ML estimates for materials that may not exist (not simulated directly).

Calculations on Rh2BiNi5Ba3O17 in P63/mmc, no. 194 with ML-r2SCAN+U yield a Debye temperature from the first moment of the phonon density of states of 672 K.

Calculations on Y6Ca2RaS6O6 in P3m1, no. 156 with ML-r²SCAN yield a Debye temperature from the first moment of the phonon density of states of 465 K.

With ML-r²SCAN, we obtain for OsRbF6 in R-3, no. 148 a Debye temperature from the first moment of the phonon density of states of 522 K.

Calculations on Tl5Sm3O12 in I-43m, no. 217 with ML-r²SCAN yield a Debye temperature from the first moment of the phonon density of states of 528 K.

Calculations on ZrSi4GePbO10 in I-4m2, no. 119 with ML-r²SCAN yield a Debye temperature from the first moment of the phonon density of states of 868 K.

With ML-r2SCAN+rVV10, we obtain for UOF4 in P21/c a Debye temperature from the first moment of the phonon density of states of 539 K.

With ML-r²SCAN, we obtain for La4S3Br2NCl in Fdd2, no. 43 a Debye temperature from the first moment of the phonon density of states of 329 K.

Calculations on SrC2N4H2 in Pnnm, no. 58 with ML-r²SCAN yield a Debye temperature from the first moment of the phonon density of states of 1567 K.

With ML-r2SCAN+U, we obtain for CoSnB2O6 in R-3, no. 148 a Debye temperature from the first moment of the phonon density of states of 1041 K.

With ML-r²SCAN, we obtain for Ga2BeO4 in Imma, no. 74 a Debye temperature from the first moment of the phonon density of states of 872 K.

With ML-r2SCAN+U, we obtain for KNiS2O8 in P-3, no. 147 a Debye temperature from the first moment of the phonon density of states of 904 K.

With ML-r²SCAN, we obtain for CaBa3GeN4 in Pnna, no. 52 a Debye temperature from the first moment of the phonon density of states of 481 K.

With ML-r²SCAN, we obtain for Cu3Ta in P-6m2, no. 187 a Debye temperature from the first moment of the phonon density of states of 300 K.

Calculations on Ta4N3 in I4/mmm with ML-r²SCAN yield a Debye temperature from the first moment of the phonon density of states of 589 K.

With ML-r2SCAN+U, we obtain for CrFeSO6 in P42nm, no. 102 a Debye temperature from the first moment of the phonon density of states of 910 K.

Calculations on Ga2Zn in Pnma, no. 62 with ML-r²SCAN yield a Debye temperature from the first moment of the phonon density of states of 227 K.

With ML-r2SCAN+U, we obtain for Na3TlN6O12 in R-3, no. 148 a Debye temperature from the first moment of the phonon density of states of 900 K.

Calculations on Gd2Ba3O5Se in P4/mmm, no. 123 with ML-r²SCAN yield a Debye temperature from the first moment of the phonon density of states of 406 K.

With ML-r²SCAN, we obtain for CaMn2P2 in P-3m1 a Debye temperature from the first moment of the phonon density of states of 399 K.

With ML-r²SCAN, we obtain for trirutile-type lithium hexafluorotitanate a Debye temperature from the first moment of the phonon density of states of 609 K.

Calculations on HgCuAgGeSe4 in Pmm2, no. 25 with ML-r2SCAN+rVV10 yield a Debye temperature from the first moment of the phonon density of states of 250 K.

With ML-r²SCAN, we obtain for Sc5AgTe8 in F-43m, no. 216 a Debye temperature from the first moment of the phonon density of states of 244 K.

Calculations on NiRhAuO6 in P-31c with ML-r2SCAN+U yield a Debye temperature from the first moment of the phonon density of states of 708 K.

Calculations on Cu6La6O17 in P312, no. 149 with ML-r²SCAN yield a Debye temperature from the first moment of the phonon density of states of 578 K.